Approximate values from a learned model (not first-principles results)

Crystal & Space group & Theory & Opaque-surface solar absorptance α_sol [%] \\
\hline
Co₂Sb & Cmc2₁ & ML-DFT-r2SCAN & 43.4 \\
BaSr6Al & P4/mmm & ML-DFT-r2SCAN & 38.1 \\
Ba2Pd4AlHg & P-3m1 & ML-DFT-r2SCAN & 42.4 \\
Ba₃Sr₃Y₂ & Immm & ML-DFT-r2SCAN & 41.5 \\